Machine-learning estimates, not calculations

When Al on Ti's site next to interstitial Li in anatase TiO2 [I41/amd] is calculated with ML-HSE06, the E_bind (energy released on pairing) for Al_Ti^{0} + Li_i^{+1} → (Al_Ti–Li_i)^{+1} is 0.21 eV.

We ran estimated HSE06 on C on O's site next to Cl on O's site in ceria (CeO2) [Fm-3m] (remark: shallow levels aren't counted) and found that its (-1/0) CTL below the CBM is 0.87 eV.

We ran ML-r2SCAN on Se hopping between interstitial positions in rutile GeO2 [No. 136] (q = +2) and found that its migration barrier is 1.28 eV.

When vanadium hopping between interstitial positions in zinc-blende ZnTe [No. 216] (q = +2) is calculated with ML-estimated r2SCAN, the migration barrier is 1.24 eV.